| Crystal | Symmetry | Method | Remark | Result |
|---|---|---|---|---|
| Ruddlesden-Popper Sr$_{3}$Mn$_{2}$O$_{7}$ | - | ML-r2SCAN+U | without LO-TO splitting | highest zone-center phonon frequency 628 cm-1 |
| F-43m AlAs(110) on P213 FeSi(110) | - | ML-r2SCAN+rVV10 with HSE06 band edges | - | valence offset (film less substrate) -0.55 eV |
| amorphous BCN:H (75 at.% B, 10 at.% C, 5 at.% N and 10 at.% H, ρ = 2.464 g/cm³) | - | ML-r2SCAN+rVV10 | a learned potential made the glass | formation energy 0.13 eV/atom |
| CsHg2F5 | Immm | ML-r2SCAN meta-GGA | - | shear modulus 15.2 GPa |